Sc12Ni9BiPd11 [R-3m] was studied in ML-r2SCAN, where its colour parameter L* equals 76.5. Y2Ir3In [P-3m1] was studied in ML-r2SCAN, where its colour parameter L* equals 77.0. Within ML-r2SCAN, ZnCu3Sb2P [R3m] is found to have a colour parameter L* of 73.4. AgMg3Pd [P21/m] was studied in ML-r2SCAN, where its colour parameter L* equals 87.4. Within ML-r2SCAN, Y2Au4CuAl3 [P-4m2] is found to have a colour parameter L* of 80.7. Within ML-r2SCAN, ZnRhIrGe [I-4m2] is found to have a colour parameter L* of 75.5. Within ML-r2SCAN, V2MoGe [R-3m] is found to have a colour parameter L* of 80.4. Within ML-r2SCAN, Y3Mg3PtAl2 [P-62m] is found to have a colour parameter L* of 81.4. Within ML-r2SCAN+rVV10, Y2BiSe4 [Imma] is found to have a colour parameter L* of 60.3. Within ML-r2SCAN, Pt3In2Ga2 [C2/m] is found to have a colour parameter L* of 78.5. BaRu3Ge2 [P6/mmm] was studied in ML-r2SCAN, where its colour parameter L* equals 75.3. KTi2W3Se2O3 [I4/mmm] was studied in ML-r2SCAN, where its colour parameter L* equals 67.6. Within ML-r2SCAN+rVV10, AgSn2SbAs4 [I-42m] is found to have a colour parameter L* of 69.5. Within ML-r2SCAN, Sr4Pt5 [I4/mmm] is found to have a colour parameter L* of 71.2. Within ML-r2SCAN, SrIrPdGe2 [P4/nmm] is found to have a colour parameter L* of 80.7. Within ML-r2SCAN, La2Ga2OSi [Amm2] is found to have a colour parameter L* of 74.4.